ML-r2SCAN meta-GGA predicts that S1 Sc2 Te2 in Imm2 has a r2SCAN electronic dielectric constant of 10.3.
ML-r2SCAN+rVV10 predicts that a bilayer of NiSe3 (remark: this method failed a lab check) has an ideal work of separation of 0.446 J/m^2.
an ML model of a learned potential gives a-Si0.43La0.36Ti0.21O0.99N0.56 a mass per unit volume of 4.57 g/cm³.
ML-r2SCAN meta-GGA gives Mn4Pd13Zn3 in P4mm a bulk modulus B_0 of 156 GPa.
ML-r2SCAN+rVV10 with HSE06 band edges predicts that monoclinic HfS3(001) contacted by cubic ErMg(111) (remark: this method failed a lab check; 4f levels left out) has an E_c − E_F at the interface of -0.05 eV.
ML-r2SCAN+rVV10 gives the (011) surface of Cs1 Nb1 Se3 in P2_12_12_1 a VBM depth below vacuum of 4.90 eV.
ML-HSE06 hybrid DFT gives the (011) surface of Au1 B1 Ge2 O6 in Pnna (from the bulk band edges) a VBM depth below vacuum of 7.57 eV.
ML-r2SCAN meta-GGA predicts that Nb on O-terminated diamond(001) has an interfacial energy σ of -5.03 J/m^2.
ML-r2SCAN meta-GGA predicts that Ge2 Hf2 O10 Sn1 in Pmmm has a mean linear CTE at 300 K of 3.5 ppm/°C.
ML-r2SCAN meta-GGA predicts that crystalline CuIr on amorphous HfO2 with 4.5 O/nm² between them (remark: a learned potential made the glass) has an unrelaxed W_sep of 1.99 J/m^2.
ML-r2SCAN meta-GGA gives ScBe on amorphous HfSiO4 (remark: a learned potential made the glass; this method failed a lab check) a metal gate effective work function of 3.74 eV.
ML-HSE06 hybrid DFT predicts that Li4 Ni9 O11 in R-3m has a high-frequency dielectric constant of 4.43.